Surrogate-model predictions

hafnon, HfSiO4, O monovacancy directly beside Y occupying one Si site | ML-HSE06 | complex binding energy for total charge -1: 0.88 eV
zinc-blende SiGe (space group F-43m), S on Si's site next to a vacancy of Si, an ordered alloy | ML-estimated HSE06 | pair binding energy (S_Si(+1) + v_Si(-1) → S_Si–v_Si(0)): 1.31 eV
tetragonal SrTiO3, Ni on Sr's site next to a vacancy of O | ML-estimated HSE06 | complex binding energy with E_F at the conduction band's bottom: 0.46 eV
3C-GaP, nearest-neighbour pair of Ta at a site normally held by Ga and a vacancy on the P sublattice | ML-estimated HSE06 | association energy for Ta_Ga(+2) + v_P(+1) → Ta_Ga–v_P(+3): -0.18 eV
monoclinic ZrO2 (space group P21/c), interstitial Co next to interstitial vanadium (V, which isn't a vacancy) | estimated HSE | complex binding energy for Co_i^{-} + vanadium_i^{-} -> (Co_i-vanadium_i)^{2-} (energy released on pairing): 0.63 eV
HfZrO4 (space group Pc), nearest-neighbor pair of a C interstitial and B substituting for Zr, an ordered alloy | ML-HSE06 | complex binding energy, B_Zr(-1) + C_i(+2) → B_Zr–C_i(+1): 3.24 eV
β-Ga2O3, boron substituting for gallium next to a boron atom occupying a gallium site | ML-predicted HSE06 | energy gain upon B_Ga(0) + B_Ga(0) → B_Ga–B_Ga(0): 0.06 eV
bulk hexagonal BN, nearest-neighbor pair of a Ni_B substitution and nitrogen at a boron site | ML-predicted HSE06 | binding energy (positive if they attract) (N_B(0) + Ni_B(0) → N_B–Ni_B(0)): 1.92 eV
zinc-blende GaAs, Al atom occupying a Ga site next to a P atom occupying an As site | surrogate HSE06 | defect-pair binding energy for Al_Ga(0) + P_As(0) → Al_Ga–P_As(0): 0.04 eV
wurtzite AlN, pair made of a vanadium interstitial and substitutional Sr on the Al site | estimated HSE06 | E_bind for Sr_Al^{-} + vanadium_i^{0} -> (Sr_Al–vanadium_i)^{-} (isolated defects minus complex): 0.55 eV
orthorhombic Si2N2O, Mg on Si's site next to Mo on Si's site | surrogate HSE06 | binding energy (positive if they attract) (between neutral defects): 3.57 eV
2H-MoS2 (space group P63/mmc), magnesium substituting for molybdenum paired with interstitial lithium | ML-estimated HSE06 | energy gain upon Mg_Mo(-3) + Li_i(+1) → Mg_Mo–Li_i(-2): 1.4 eV
wurtzite BeO, La_Be substitutional defect and Se occupying one O site on neighbouring sites | surrogate HSE06 | binding energy (positive if they attract) (La_Be(-1) + Se_O(-2) → La_Be–Se_O(-3)): 1.46 eV
hexagonal La2O3 (space group P-3m1), Cu on La's site next to interstitial vanadium (V, which isn't a vacancy) | estimated DFT-HSE06 | binding energy (positive if they attract) (Cu_La(-2) + vanadium_i(-1) → Cu_La–vanadium_i(-3)): 1.07 eV
α-Al2O3, substitutional Sc on the Al site and a single Sc atom replacing Al side by side | surrogate HSE06 | pair binding energy at total charge +1: 0.27 eV
wurtzite GaN, extra Cu atom between lattice sites paired with K on the Ga sublattice at nearest-neighbour distance | estimated HSE06 | complex binding energy with E_F at the valence band's top: 0.39 eV
silicon, Bi on Si's site next to interstitial Cl | ML-HSE06 | binding energy evaluated at the conduction band's bottom: 0.58 eV
rhombohedral LaAlO3 (space group R-3c), Cr interstitial beside Hf at an Al site | ML-estimated HSE06 | defect-pair binding energy for Hf_Al(+1) + Cr_i(+3) → Hf_Al–Cr_i(+4): -0.35 eV
rutile GeO2, Be_Ge-V_Ge complex | surrogate HSE06 | fixed-charge binding energy (q = -6): -2.17 eV
4H-SiC, interstitial Co next to interstitial K | estimated HSE06 | binding energy (positive if they attract) (Co_i(+1) + K_i(+1) → Co_i–K_i(+2)): -0.19 eV
InGaZnO4 (space group P2/m), Si substituting for Zn next to Y substituting for In, an ordered alloy | estimated HSE06 | binding energy (positive if they attract) (Fermi level at the conduction band's bottom): 0.1 eV
monoclinic HfO2 (space group P21/c), first-neighbour pair formed by a single Hf vacancy and interstitial N | surrogate HSE06 | binding energy (positive if they attract) (v_Hf(-1) + N_i(+2) → v_Hf–N_i(+1)): 4.51 eV
diamond (C), N on C's site next to interstitial Cu | ML-HSE06 | binding energy (positive if they attract) (N_C(0) + Cu_i(0) → N_C–Cu_i(0)): 3.09 eV
bulk 2H-WS2, N on S's site next to Se on S's site | estimated HSE06 | binding energy for N_S(0) + Se_S(0) → N_S–Se_S(0): -0.02 eV